a-Se-Si-Te-Sb (23 at.% Si, 18 at.% Te and 7 at.% Sb, balance Se) was studied in ML-r²SCAN+rVV10 (remark: a learned potential made the glass), where its mean coordination equals 2.5.

a-Te-Ga-Sb-Ge (13 at.% Ga, 12 at.% Sb and 12 at.% Ge, balance Te) was studied in ML-r²SCAN+rVV10 (remark: a learned potential made the glass), where its mean coordination equals 2.8.

a-Se-Te-As (23 at.% Te and 13 at.% As, balance Se) was studied in ML-r²SCAN+rVV10 (remark: a learned potential made the glass), where its mean coordination equals 2.2.

amorphous Si21Sb4Te75 was studied in ML-r²SCAN+rVV10 (remark: a learned potential made the glass), where its mean coordination equals 2.5.